Estimated by a model fitted to DFT

Formula & Method & Remark & Work of separation [J/m²] \\
\hline
Cmc21 MoP2 (010) on a Fm-3m Al (100) substrate & ML-predicted r²SCAN+rVV10 & - & 1.7 \\
Pm-3m NbIr3 (100) on a Fm-3m ScS (100) substrate & ML-predicted r²SCAN+rVV10 & - & 2.9 \\
Ir(001) on TiSi2(111) (C49 structure) & ML-predicted r²SCAN+rVV10 & this method has passed no lab check, and failed one on pairs that react & 4.7 \\
Amm2 KNbO3 (100) on a P4/nmm Bi2OS2 (001) substrate & ML-predicted r²SCAN+rVV10 & - & 0.3 \\